These calculated values have been blurred a little, so none is exact.

Estimated migration energy barrier E_m parallel to the (0 0 1) plane for calcium diffusing interstitially in bulk 2H-MoS₂ (2+ charge state) (remark: r2SCAN's barrier changed by -0.28 eV from the smaller supercell to the larger, so it may not be converged in the cell's size) (approximate r2SCAN): 1.48 eV.
Approximate HSE06+SOC predicts the valence band step from Al₀.₇₅Ga₀.₂₅P to Al₀.₂₅Ga₀.₇₅P for the interface of AlGaP (25% Al) with AlGaP (75% Al), coherently strained to (001)-oriented Al₀.₆₈₇₅Ga₀.₃₁₂₅P to be about 0.34 eV.
At the approximate HSE06 level, the 3D migration barrier for boron diffusing interstitially in diamond-cubic Si (1+ charge state) is about 0.60 eV.
For Ca on Al's site next to F on O's site in alpha-Al2O3 (R-3c), approximate HSE06 gives the binding energy for E_F at the VBM (positive if bound) as 0.0 eV.
For a gallium–gallium defect pair (GaZn–GaZn) in wurtzite ZnO (P6₃mc), the binding energy for E_F at the VBM (positive if bound) at the approximate HSE06 level of theory is -0.34 eV.
This section concerns the interface of In₀.₁₈₇₅Ga₀.₈₁₂₅As₀.₈₇₅P₀.₁₂₅ with AlAsP (31.25% P), coherently strained to (110)-oriented GaAs, whose valence band step from AlAs₀.₆₈₇₅P₀.₃₁₂₅ to In₀.₁₈₇₅Ga₀.₈₁₂₅As₀.₈₇₅P₀.₁₂₅ in approximate HSE06+SOC is about 0.72 eV.
For N on O's site next to a vacancy of O in MgO (Fm-3m), approximate HSE06 gives the metastable (3+/4+) CTL below the CBM as 6.46 eV.
As for cubic GaP(110)/hexagonal CuAlO₂(101̄0), the work of separation W_sep with approximate r2SCAN+rVV10 comes out at 0.7 J/m2.
In the approximate r2SCAN+rVV10 description of a PtTe contact to single-layer InSe, the work of adhesion W_adh for rigid separation is about 0.04 J/m2.
For reference, the approximate r2SCAN (3-/-) CTL above the VBM for a vacancy–hydrogen defect pair (Vac_Si–Hᵢ) in beta-Si₃N₄ (remark: the host may rearrange around v_Si–H_i(-1)) is 1.70 eV.
For a system consisting of In for Si in plane 2 (site 3, with 4 Si as neighbours) at a contact of amorphous Ti0.33Si0.67 on Si, sample 4, the approximate r2SCAN (VASP, relaxed) impurity segregation energy from the bulk is about -0.48 eV.
Property: metastable (2-/-) CTL below the CBM; system: a phosphorus–phosphorus defect pair (PSi–PSi) in beta-Si₃N₄; approximate HSE06 value: 1.61 eV.
The conduction band step from HfSeS to PtTeSe for PtTeSe/HfSeS bilayer, according to approximate r2SCAN+rVV10 with HSE06 band edges, is -0.05 eV.
Q: What is the approximate HSE06 binding energy for neutral pair from neutral constituents (positive if bound) for a germanium–zirconium defect pair (GeIn–ZrIn) in bixbyite In₂O₃? A: about -0.4 eV.
The approximate r2SCAN value of the (2-/-) CTL above the VBM for a vacancy–vacancy defect pair (VSi–VSi) in 4H-SiC (remark: v_Si–v_Si(-1) can rearrange into a lower defect; v_Si–v_Si(-2) can rearrange into a lower defect; the host may rearrange around v_Si–v_Si(-1)) is about 1.5 eV.
The (2-/-) CTL above the VBM obtained with approximate r2SCAN for a sodium–sodium defect pair (NaZn–NaZn) in wurtzite ZnO is about 0.3 eV.
We report the approximate r2SCAN energy change on moving the impurity from the main interface site to a substitutional site in the first silicon atomic layer for Tl in place of Ge or Si at the interface of Si0.5Ge0.5 on Si(110) (1.19×10¹⁴ per cm²) (remark: the alloy is an ordered stand-in) as about 0.11 eV.
